Machine-learning estimates, not calculations

Nb3Se4(10-10) (P6_3/m) with a SrAg5(11-21) (P6/mmm) overlayer by estimated r2SCAN+rVV10 → work of separation per unit area 1.21 J/m²
R32 Ni3Se2(01-12) on Pna21 LiB3O5(100) by estimated r2SCAN+rVV10 (remark: this method failed a lab check: work of separation) → work of separation per unit area 0.45 J/m²
lutetium stannate (110) (Fd-3m) with a TmAu(100) (Pm-3m) overlayer by estimated r2SCAN+rVV10 (remark: this method failed a lab check: work of separation) → work of separation per unit area 3.35 J/m²
I4/mmm WSi2(001) on Im-3m Na(100) by estimated r2SCAN+rVV10 → work of separation per unit area 1.54 J/m²
manganese(II) fluoride (110) (P4_2/mnm) with a zinc thioaluminate (110) (Fd-3m) overlayer by estimated r2SCAN+rVV10 → work of separation per unit area 0.68 J/m²
zinc tungstate (110) (P2/c) with a platinum silicide (011) (Pnma) overlayer by estimated r2SCAN+rVV10 (remark: this method failed a lab check: work of separation) → work of separation per unit area 2.26 J/m²
yttrium dihydride (111) (Fm-3m) with a PtSn2(110) (Fm-3m) overlayer by estimated r2SCAN+rVV10 → work of separation per unit area 1.49 J/m²
strontium zirconate (010) (Pnma) with a rubidium oxide (111) (Fm-3m) overlayer by estimated r2SCAN+rVV10 → work of separation per unit area 1.35 J/m²